Machine-learning estimates, not calculations

ML-predicted r²SCAN+rVV10 gives F-43m InP(110) on Cmcm MgTi2O5(001) a work of separation of 0.6 J/m².
ML-predicted r²SCAN+rVV10 predicts that Fm-3m Ca(100) on I4/mmm MoSi2(001) has a work of separation of 2.1 J/m².
ML-predicted r²SCAN+rVV10 predicts that a Pm-3m ScAl3(110)/P6/mmm YSi2(10-10) stack has a work of separation of 2.3 J/m².
ML-predicted r²SCAN+rVV10 gives a C2/m Pt3Si(110)/Pm-3m NbRh3(110) stack a work of separation of 4.4 J/m².
ML-predicted r²SCAN+rVV10 predicts that a Pm-3m PrB6(111)/P-31c Ti3O(0001) stack has a work of separation of 3.7 J/m².
ML-predicted r²SCAN+rVV10 predicts that Cu(111) on top of MoB(110) (remark: this method has passed no lab check, and failed one on pairs that react) has a work of separation of 3.5 J/m².
ML-predicted r²SCAN+rVV10 predicts that a P-421m AgYTe2(001)/P4/mmm K2PtCl4(201) stack has a work of separation of 0.2 J/m².
ML-predicted r²SCAN+rVV10 gives a Pm-3m ScAl3(100)/P42/nmc HgI2(001) stack (remark: this method failed a lab check: work of separation) a work of separation of 0.9 J/m².
ML-predicted r²SCAN+rVV10 predicts that Sc(0001) on top of Nb2O5(110) (remark: this method failed a lab check: a work of adhesion's change between two substrates) has a work of separation of 3.8 J/m².
ML-predicted r²SCAN+rVV10 gives a P6/mmm ThNi2(10-10)/P6322 Ni3N(0001) stack a work of separation of 4 J/m².
ML-predicted r²SCAN+rVV10 predicts that a Pm-3m ThRh3(100)/Pnma ThSe2(100) stack (remark: this method failed a lab check: work of separation) has a work of separation of 2.6 J/m².
ML-predicted r²SCAN+rVV10 gives a Pnma HfSi(110)/Fd-3m Si(110) stack (remark: this method failed a lab check: work of separation) a work of separation of 2.6 J/m².
ML-predicted r²SCAN+rVV10 predicts that a Pnma ZrPtGe(001)/F-43m GaAs(111)A stack (remark: this method failed a lab check: work of separation) has a work of separation of 2.1 J/m².
ML-predicted r²SCAN+rVV10 predicts that a Pm-3m YPd3(100)/P4/nmm PrOI(001) stack (remark: this method failed a lab check: work of separation) has a work of separation of 0.7 J/m².
ML-predicted r²SCAN+rVV10 predicts that a Fm-3m Rh(111)/P-3m1 Ba3MgNb2O9(0001) stack (remark: this method failed a lab check: work of separation) has a work of separation of 1.2 J/m².
ML-predicted r²SCAN+rVV10 gives Nb(110) on top of TaB(111) (remark: this method has passed no lab check, and failed one on pairs that react) a work of separation of 4.8 J/m².